BaV2Cd2Cu2O10 in C222_1 | ML-r²SCAN+U | slope of ln(magnetic moment) vs. ln(volume) 0.14
Zn7RaIr2Se12 in R32 | ML-r2SCAN meta-GGA | slope of ln(magnetic moment) vs. ln(volume) 1.08
GdNi2Ge in P21/m | ML-r2SCAN meta-GGA | slope of ln(magnetic moment) vs. ln(volume) 0.11
Mg3Mn3S4(BS3)2 in Cm | ML-r²SCAN+U | slope of ln(magnetic moment) vs. ln(volume) 0.25
Ca3In2FeSe12O in C2 | ML-r2SCAN meta-GGA | slope of ln(magnetic moment) vs. ln(volume) 0.11
Hf2VIr in Fm-3m | ML-r2SCAN meta-GGA | slope of ln(magnetic moment) vs. ln(volume) 1.03
Tl3Mn4Te6 in C2/m | ML-r²SCAN+rVV10 | slope of ln(magnetic moment) vs. ln(volume) 0.12
InCrTeO6 in P-31c | ML-r²SCAN+U | slope of ln(magnetic moment) vs. ln(volume) 0.12
LaVSe3 in Cmm2 | ML-r2SCAN meta-GGA | slope of ln(magnetic moment) vs. ln(volume) 0.34
TaIr5Ga2 in I4/mmm | ML-r2SCAN meta-GGA | slope of ln(magnetic moment) vs. ln(volume) 2.92
Mn2HfF8 in C2/m | ML-r²SCAN+U | slope of ln(magnetic moment) vs. ln(volume) 0.04
Hf4NiBi2 in P4/mbm | ML-r2SCAN meta-GGA | slope of ln(magnetic moment) vs. ln(volume) 3.35
SrMn2Te3 in Cmcm | ML-r²SCAN+rVV10 | slope of ln(magnetic moment) vs. ln(volume) 0.16
Lu2Ir3Al in P63/mmc | ML-r2SCAN meta-GGA | slope of ln(magnetic moment) vs. ln(volume) 4.04
Ti2VSnMoO10 in P2_1/c | ML-r²SCAN+U | slope of ln(magnetic moment) vs. ln(volume) 0.28
TiMnN in P6_3/mmc | ML-r2SCAN meta-GGA | slope of ln(magnetic moment) vs. ln(volume) 1.54
V2ZnSn4O11 in P1 | ML-r²SCAN+U | slope of ln(magnetic moment) vs. ln(volume) 0.20
Gd5PtSn3 in P6_3/mcm | ML-r2SCAN meta-GGA | slope of ln(magnetic moment) vs. ln(volume) 0.00
Ba2DyMoO6 in P1 | ML-r²SCAN+U (remark: 4f moments left out) | slope of ln(magnetic moment) vs. ln(volume) 0.33
CrPt6Ti in P4/mmm | ML-r2SCAN meta-GGA | slope of ln(magnetic moment) vs. ln(volume) 0.70
Ir2ZnAl3 in P4/mmm | ML-r2SCAN meta-GGA | slope of ln(magnetic moment) vs. ln(volume) 1.71
VNi12Cu3 in P4/mmm | ML-r2SCAN meta-GGA | slope of ln(magnetic moment) vs. ln(volume) 1.49
Zr2ZnIn2Co2Au in P4/nmm | ML-r2SCAN meta-GGA | slope of ln(magnetic moment) vs. ln(volume) 1.28
NiMn2SnS6 in P1 | ML-r²SCAN+U | slope of ln(magnetic moment) vs. ln(volume) 0.50
SbCoCrF6 in P-31c | ML-r²SCAN+U | slope of ln(magnetic moment) vs. ln(volume) 0.03
Ruddlesden-Popper Sr4Ru3O10 in I4/mmm | ML-r2SCAN meta-GGA | slope of ln(magnetic moment) vs. ln(volume) 0.33
Cu4Si3 in I-4m2 | ML-r2SCAN meta-GGA | slope of ln(magnetic moment) vs. ln(volume) 1.47
Sc10Cu3Au2 in Cmcm | ML-r2SCAN meta-GGA | slope of ln(magnetic moment) vs. ln(volume) 0.29
CdFeP in Pnma | ML-r2SCAN meta-GGA | slope of ln(magnetic moment) vs. ln(volume) 1.23
BaEr2FeO5 in C2/m | ML-r2SCAN meta-GGA (remark: 4f moments left out) | slope of ln(magnetic moment) vs. ln(volume) 0.06
VIn3FeTc6Sn2 in Pm | ML-r2SCAN meta-GGA | slope of ln(magnetic moment) vs. ln(volume) 1.21